Values estimated by a neural network (not calculations):

With ML-DFT (r2SCAN), we obtain for Nb4Zn3 (I4/mmm) a ħω_p of 4.6 eV. Calculations on amorphous Pd88La12 oxynitride with 22% N with ML-r2SCAN+rVV10 (remark: a learned potential made the glass) yield a material density of 6.2 g cm⁻³. With ML-r2SCAN+rVV10, we obtain for KLiSrBr4 (P21/m) a CBM effective mass of 0.4 m0. Calculations on a neutral Bi vacancy in Bi12HfO20 (I23) (Bi-rich) with ML-DFT (r2SCAN) yield an energy of formation of 5.4 eV. With an ML model of a dielectric-dependent hybrid + SOC, we obtain for BaxPb1−xSnO3 (x = 0.5)/BaSnxGe1−xO3 (x = 0.5), (001) orientation, at the in-plane lattice constant of BaHf0.75Ti0.25O3 (remark: this method failed a lab check) a valence band offset Ev(Ba0.5Pb0.5SnO3) − Ev(BaSn0.5Ge0.5O3) of 0.0 eV. Calculations on CuS2/AlP(110) with ML-r2SCAN with HSE06 band edges (remark: this method failed a lab check) yield an electron Schottky barrier of 0.8 eV. Calculations on amorphous Si0.52Al0.39La0.09O1.76 with ML-hybrid DFT (HSE06) (remark: a learned potential made the glass) yield an estimated band gap including tail states of 5.6 eV. Calculations on a B vacancy in Ba7Zr(BO3)6 (R-3) with ML-r2SCAN with HSE06 band edges (remark: further charges may be stable) yield a (0/-) defect level above the top of the valence band of 2.2 eV. With ML-hybrid DFT (HSE06), we obtain for Sr4Hg2As2Te3 (P-3m1) an estimated electronic band gap of 0.7 eV. With ML-DFT (r2SCAN), we obtain for CaPd2SiAs (I4mm) an elastic shear modulus of 40 GPa. Calculations on VZnFe5O11 (Pm) with ML-r2SCAN+U+rVV10 yield a bulk elastic modulus of 153 GPa. With ML-hybrid DFT (HSE06), we obtain for a Cl-for-O substitution in CaP2O6 (Cc) (remark: further charges may be stable) a (+/0) defect level above the top of the valence band of 4.6 eV. Calculations on a-Al2O3 with a crystalline IrPd metal gate, with 2 interfacial O atoms per nm² with ML-DFT (r2SCAN) (remark: a learned potential made the glass) yield an unrelaxed work of adhesion of 1.5 J m⁻². With ML-DFT (r2SCAN), we obtain for Ba24Pt3Ti20SnO72 (P3m1) a formation energy of -3.2 eV atom⁻¹. With ML-r2SCAN+rVV10, we obtain for amorphous Ni48La42Al10 oxynitride with 13% N (remark: a learned potential made the glass) a Young's modulus of 85 GPa. With ML-hybrid DFT (HSE06), we obtain for Pd2In2O7 pyrochlore a clamped-ion dielectric permittivity ε(∞) of 6.9. Calculations on a cubic RbBr(100)/monoclinic In2Ge2O7(111) stack, coincidence cell 2 with ML-r2SCAN+rVV10 with HSE06 band edges yield a valence band offset Ev(RbBr) − Ev(In2Ge2O7) of 0.5 eV. Calculations on RhIn/Si(111), with F segregation with ML-DFT (r2SCAN) yield a specific interfacial energy of -1.0 J m⁻². With ML-r2SCAN+rVV10 on a learned potential's paths, we obtain for S interstitial migration in CaS (P63mc) (path: the easiest) a migration energy barrier of 0.6 eV. With ML-DFT (r2SCAN), we obtain for NbNiPt (Imm2) a ħω_p of 5.4 eV. With ML-hybrid DFT (HSE06), we obtain for O on N's site in BeSiSbN (Cc) (remark: further charges may be stable) a (+/0) defect level above the top of the valence band of 1.0 eV. With ML-DD-RSH-CAM, we obtain for an O vacancy in SrMoO4 (P21/c) (remark: further charges may be stable) a (+/0) defect level above the top of the valence band of 5.6 eV. With ML-DFT (r2SCAN), we obtain for a neutral P vacancy in Al2In2AsP3 (Cc) (P-rich regime) an energy of formation of 3.5 eV. With ML-r2SCAN+rVV10 with HSE06 band edges, we obtain for a cubic InSb(110)/monoclinic TaON(11-1) stack a valence band offset Ev(InSb) − Ev(TaON) of 2.4 eV.